Predictions of a model fitted to DFT for known or invented materials (not first-principles results):

amorphous Si63Pt37 oxide by an ML model of a learned potential => density ρ 3.23 g/cm3
Re3WZr2 (R-3m), (01-12) slab by ML-r²SCAN => surface formation energy 3.06 J m-2
zincblende OZn, interstitial hydrogen atom by ML-HSE06 (remark: further charges may be stable) => (+/0) donor level above the valence band 2.40 eV
AgCaF12MoNiY (P-1) by ML-r2SCAN+U => bulk modulus B_0 39.9 GPa
CoLa3Si (Fmmm) by ML-r²SCAN => plasma frequency 2.25 eV
Al0.125Ga0.875As/InAs0.5P0.25Sb0.25 on InAs(001) by ML-HSE06+SOC (remark: this method failed a lab check) => E_c(InAs0.5P0.25Sb0.25) - E_c(Al0.125Ga0.875As) -0.12 eV
SrSnO3/LaGa0.25Sc0.75O3 heterojunction (substrate: Ba0.5Ca0.5Hf0.75Ge0.25O3(001)) by an ML model of a dielectric-dependent hybrid+SOC (remark: this method failed a lab check) => E_v(SrSnO3) - E_v(LaGa0.25Sc0.75O3) -0.72 eV
Pt5TeZn (P4/mmm) by ML-r²SCAN (remark: without LO-TO splitting) => highest-frequency Γ mode without LO–TO splitting 212 cm-1